compound; method; remark; result
amorphous Sb66Al34 oxynitride with 37% N; ML-r²SCAN; a learned potential made the glass; predicted gap with tail states 2.1 eV
yttrium tantalum titanium silicon oxide glass (Y0.63Ta0.27Ti0.05Si0.05O1.82); ML-r²SCAN; a learned potential made the glass; predicted gap with tail states 3.8 eV
silicon aluminum titanium oxide glass (Si0.73Al0.21Ti0.06O1.895); ML-r²SCAN; a learned potential made the glass; predicted gap with tail states 3.4 eV
S-Te-As-Si glass (28 at.% Te, 12 at.% As and 6 at.% Si, balance S); ML-HSE; a learned potential made the glass; predicted band gap Eg excluding band-tail states 1.9 eV
Ga-S-Se-Si glass (26 at.% S, 22 at.% Se and 9 at.% Si, balance Ga); ML-HSE; a learned potential made the glass; predicted band gap Eg excluding band-tail states 2.6 eV
Sb-Ga-Si glass (16 at.% Ga and 7 at.% Si, balance Sb); ML-HSE; a learned potential made the glass; predicted band gap Eg excluding band-tail states 1.3 eV
Te-Ge-As-Se glass (25 at.% Ge, 11 at.% As and 10 at.% Se, balance Te); ML-r2SCAN+D3; a learned potential made the glass; predicted band gap Eg excluding band-tail states 1.0 eV
amorphous S52Sc48 oxynitride with 6% N; ML-r²SCAN; a learned potential made the glass; predicted gap with tail states 3.6 eV